Estimates, from a fitted model

For each compound: ML-estimated band gap [electron volts]; ML-estimated modulus of elasticity [gigapascals]
MoAsSe: 0.68 137
Co2.9Ho0.1O4: 1.41 216
TlSbS3: 1.66 32.8
SeI4: 1.20 13.9
KAs3Ge2: 0.98 38.2
Na3GaAs2: 1.10 39.3
BaYb2S4: 2.43 80
Sr3MgSb2O9: 4.34 177
Ce3Si2O8Br: 3.58 142
Sm4KSnEuS10: 1.57 71
LiBeB3O6: 7.94 118
Cs3.2Rb0.8GeP4Se12: 2.03 17.7
KTb2AgS3.8O0.2: 2.27 72
Sc0.05Lu0.95I3: 3.56 22.5
CdSnAg2SO3: 1.68 48.0
MgCl0.12H1.88 (space group Pnma): 4.75 78
KS2: 2.37 20.4
Ga0.92Sb1.08Te0.15: 0.62 73
Bi0.33Sb1.67Te3: 0.19 49.1
Co2GeSe4: 0.80 86
CuLi2(PO3)2: 3.43 73
Al0.07Ga0.93N: 3.47 277
CdSnAs1.9P0.1: 0.28 64
Cr2Te0.35S2.65: 0.85 109
KGd(WO3)2: 1.09 198
In0.89Ga0.11As: 0.49 74
RbSr2Ta3O10: 3.76 161
CsAsS2: 2.63 16.8
Ga1.55Sb0.45Te0.15: 0.76 64
Zn0.9Ba0.1S: 3.34 80
Ba0.7CN2Sr0.3: 3.96 43.6
Cu2Hg0.2Ba0.8SnO4: 1.90 78